ML estimates for possibly hypothetical materials (not calculations):

YB12–InAlAs2(001) interface | ML-DFT (r2SCAN) | interface energy 1.55 J/m²
YB12–diamond(111) interface | ML-DFT (r2SCAN) | interface energy 2.52 J/m²
Zr3Ir–InAlAs2(001) interface | ML-DFT (r2SCAN) | interface energy -0.35 J/m²
Mo3Os–ZnO(000-1) interface | ML-DFT (r2SCAN) | interface energy 0.54 J/m²
ZrAl3 on diamond(111) | ML-DFT (r2SCAN) | interface energy 3.10 J/m²
Nb3Os–diamond(100) interface | ML-DFT (r2SCAN) | interface energy 3.73 J/m²
ScCo–β-Ga2O3(010) interface | ML-DFT (r2SCAN) | interface energy -1.94 J/m²
Er–3C-SiC(100) interface | ML-DFT (r2SCAN) | interface energy 0.81 J/m²
Fe–InAlAs2(110) interface | ML-DFT (r2SCAN) | interface energy 3.48 J/m²
Eu on Ge(111) | ML-DFT (r2SCAN) | interface energy -2.12 J/m²
PtCoO2–diamond(111) interface | ML-DFT (r2SCAN) | interface energy 2.10 J/m²
NbN–AlSb(001) interface | ML-DFT (r2SCAN) | interface energy -0.04 J/m²